Neural-network predictions for known or invented materials (not simulated directly):

| compound | symmetry | system | method | remark | result |
|---|---|---|---|---|---|
| Pb(SH)I | P63mc | - | ML-r2SCAN+rVV10 | - | formation enthalpy -0.48 eV/atom |
| Hf(0001) coating on MoB(112) | - | - | ML-r2SCAN+rVV10 | this method failed a lab check | W_sep 4.72 J m-2 |
| NaLi₅P₂ | P4/mmm | (110)-oriented surface | ML-r2SCAN+rVV10 | - | specific surface energy 0.63 J m-2 |
| Sc₂Cr₂TiO₈ | C2/m | - | ML-DFT-HSE06 | - | predicted bandgap energy 3.64 eV |
| BaF₂(110) grown on La₂O₂Se(0001) | - | - | ML-r2SCAN+rVV10 | this method failed a lab check | W_sep 0.65 J m-2 |
| TiCo₃ | Pm3̄m | - | ML-DFT-r2SCAN | - | intraband plasma frequency 4.75 eV |
| Rb₂CaCdSb₂ | P6̄m2 | - | ML-r2SCAN+rVV10 | - | predicted bandgap energy 0.72 eV |
| AuIn₂(111)/ML WSSe (Se side down) junction | - | - | ML-r2SCAN+rVV10 | - | ideal work of separation (unrelaxed) 0.39 J m-2 |
| Ga₀.₅₄Zn₀.₄₆O₁.₂₇ glass | - | - | ML-r2SCAN+rVV10 | a learned potential made the glass | formation energy per atom (E_form) -1.82 eV/atom |
| As₂Se₂S | C2/m | - | ML-DFT-HSE06 | - | predicted bandgap energy 1.14 eV |
| SbHf/a-Al₂O₃ interface | - | - | ML-DFT-r2SCAN | a learned potential made the glass | work of separation W_sep without relaxation 0.93 J m-2 |
| Ba2MgRh4Ge4 | Cmcm | Ge migration by the interstitial mechanism, path: the easiest | ML-r2SCAN on a learned potential's paths | - | migration barrier 0.61 eV |
| K(O₂)F₂ | P3̄c1 | - | ML-r2SCAN+rVV10 | - | effective mass of electrons 7.9 m_0 |
| Ge₄₂In₂₅Sb₁₄Te₁₉ glass | - | - | ML-r2SCAN+rVV10 | a learned potential made the glass | density ρ 5.89 g/cm³ |
| amorphous Se57Al30Sc13 oxynitride with 30% N | - | - | ML-DFT-r2SCAN | a learned potential made the glass | formation energy per atom (ΔE_f) -1.81 eV/atom |
| Sr₂PdP₂O₇ | C2/c | - | ML-DFT-r2SCAN | without LO-TO splitting | maximum zone-center phonon frequency (no LO-TO splitting) 1128 cm-1 |
| CaCu₂AsRhF₄ | Pmmm | - | ML-DFT-r2SCAN | - | bulk modulus K 84 GPa |
| ErSi on H-terminated diamond(001) | - | - | ML-r2SCAN with HSE06 band edges | this method failed a lab check; 4f levels left out | electron barrier height 3.90 eV |
| Al₅₃Se₄₂Te₅ glass | - | - | ML-r2SCAN+rVV10 | a learned potential made the glass | formation energy per atom (E_form) -0.71 eV/atom |
| Pa₂Co₆B | Fm3̄m | - | ML-DFT-r2SCAN | - | formation enthalpy -0.24 eV/atom |
| LaCrGeO₅ | C2/c | - | ML-GW (G₀W₀@r2SCAN) | - | predicted bandgap energy 3.82 eV |
| amorphous Ag56Sr24Al20 oxide | - | - | ML-r2SCAN+rVV10 | a learned potential made the glass | formation energy per atom (E_form) -1.87 eV/atom |
| Bi(011̄2)/ML GaSe junction | - | - | ML-r2SCAN+rVV10 with HSE06 band edges | this method failed a lab check | electron barrier height 0.80 eV |
| Ba₄PbZr₃O₁₂ | Im3̄m | - | ML-DFT-r2SCAN | - | ε_inf 4.62 |
| Bi₃Fe/a-HfO₂ interface, with 4.5 interfacial O atoms per nm² | - | - | ML-DFT-r2SCAN | a learned potential made the glass; this method failed a lab check | WF_eff 4.85 eV |
| Cu3Au(111) on NbC(001) (rock salt structure) | - | - | ML-r2SCAN+rVV10 | this method failed a lab check | W_sep 2.16 J m-2 |
| Na2NiScO4 | P-1 | - | ML-DFT-r2SCAN | - | effective mass of electrons 2.8 m_0 |
| ScAl₃(110)/Cu₂SiS₃(010) stack | - | - | ML-r2SCAN+rVV10 with HSE06 band edges | this method failed a lab check | electron barrier height 1.40 eV |
| Ag₂ZnGeS₄ | I4̄ | evaluated at temperature T = 300 K | ML-DFT-r2SCAN | - | lattice contribution to thermal conductivity in the isotopically pure limit 0.70 W/m-K |
| Y₂C/α-Ga₂O₃(112̄0) Schottky junction | - | - | ML-DFT-r2SCAN | - | interfacial energy per unit area (γ_int) -6.63 J m-2 |
| V₂CoPt₂ | C2/m | - | ML-DFT-r2SCAN | - | intraband plasma frequency 2.77 eV |
| dicobalt silicide | Amm2 | - | ML-DFT-r2SCAN | - | bulk resistivity at room temperature 42.7 μΩ·cm |